crystal  symmetry  system  functional  result
Ca$_{3}$Na$_{2}$P$_{18}$  Fdd2, orthorhombic  -  ML-DFT-r2SCAN  average lattice thermal conductivity κ$_{L}$ at room temperature without isotope scattering (Boltzmann transport equation, r2SCAN) 0.64 W/mK
Be2AsN3  Cmc21  temperature: 300  ML-DFT-r2SCAN  average lattice thermal conductivity κ$_{L}$ at room temperature without isotope scattering (Boltzmann transport equation, r2SCAN) 82 W/mK
Al$_{3}$F$_{7}$HgS$_{4}$Sr$_{2}$  P1, triclinic  -  ML-DFT-r2SCAN  average lattice thermal conductivity κ$_{L}$ at room temperature without isotope scattering (Boltzmann transport equation, r2SCAN) 1.10 W/mK
SrIn4Ni2Ge2O14  P-1  at 300 K  ML-r2SCAN+U  isotopically pure κ$_{ph}$ 3.3 W/mK
O$_{28}$RuTa$_{3}$Y$_{12}$  P2, monoclinic  at T = 300 K  ML-DFT-r2SCAN  isotopically pure κ$_{ph}$ 2.99 W/mK
HfTa2O7  C2/m  at 300 K  ML-DFT-r2SCAN  isotopically pure κ$_{ph}$ 6.8 W/mK
InPS$_{2}$Zn$_{2}$  R3m, rhombohedral  temperature: 300  ML-r2SCAN+rVV10  average lattice thermal conductivity κ$_{L}$ at room temperature without isotope scattering (Boltzmann transport equation, r2SCAN) 18.5 W/mK
AlAs$_{2}$Rb$_{3}$  Ibam, orthorhombic  temperature: 300  ML-r2SCAN+rVV10  average lattice thermal conductivity κ$_{L}$ at room temperature without isotope scattering (Boltzmann transport equation, r2SCAN) 0.87 W/mK
BaEr$_{2}$CuO$_{5}$ (Er211)  Immm, orthorhombic  at T = 300 K  ML-r2SCAN+U  isotopically pure κ$_{ph}$ 4.5 W/mK
AgCsK$_{2}$O$_{2}$  Pnma, orthorhombic  at T = 300 K  ML-DFT-r2SCAN  isotopically pure κ$_{ph}$ 0.97 W/mK
MgCoCl$_{4}$·8H$_{2}$O  P$\bar{1}$, triclinic  at T = 300 K  ML-r2SCAN+U  isotopically pure κ$_{ph}$ 1.68 W/mK
Cd$_{4}$O$_{5}$Zn  Pm, monoclinic  -  ML-DFT-r2SCAN  average lattice thermal conductivity κ$_{L}$ at room temperature without isotope scattering (Boltzmann transport equation, r2SCAN) 6.8 W/mK
AlBr$_{6}$Ir  P$\bar{3}$1c, trigonal  at T = 300 K  ML-r2SCAN+U+rVV10  isotopically pure κ$_{ph}$ 3.02 W/mK
Cu$_{6}$DyP$_{13}$Sn$_{6}$Sr$_{9}$  Aea2, orthorhombic  at T = 300 K  ML-DFT-r2SCAN  isotopically pure κ$_{ph}$ 1.24 W/mK
Al$_{2}$BFeGa$_{12}$P$_{16}$  P1, triclinic  temperature: 300  ML-DFT-r2SCAN  average lattice thermal conductivity κ$_{L}$ at room temperature without isotope scattering (Boltzmann transport equation, r2SCAN) 40 W/mK
Nd$_{2}$O$_{4}$Zn  P$\bar{3}$m1, trigonal  temperature: 300  ML-DFT-r2SCAN  average lattice thermal conductivity κ$_{L}$ at room temperature without isotope scattering (Boltzmann transport equation, r2SCAN) 4.5 W/mK